{"formula": "Ca2HfSe4", "sg": "I4/mmm", "xc": "ML-r2SCAN and r2SCAN+rVV10", "birefringence": 0.158}
{"formula": "Si4Lu2O13", "sg": "P1", "xc": "ML-HSE06", "birefringence": 0.073}
{"formula": "Sr6La8Al4O27", "sg": "P-6m2", "xc": "ML-r2SCAN, of the electrons alone, at long wavelengths", "birefringence": 0.051}
{"formula": "CuInZrS3", "sg": "Cmcm", "xc": "ML-r²SCAN", "birefringence": 0.318}
{"formula": "K3MnO3", "sg": "P-1", "xc": "ML-HSE06", "birefringence": 0.167}
{"formula": "ScZn6In2Te6As3", "sg": "P1", "xc": "ML-r²SCAN", "birefringence": 0.055}
{"formula": "Cu2HfSeS2", "sg": "C2/m", "xc": "ML-r²SCAN", "birefringence": 0.350}
{"formula": "Cu2BeSnTe4", "sg": "I-42m", "xc": "ML-HSE06", "birefringence": 0.151}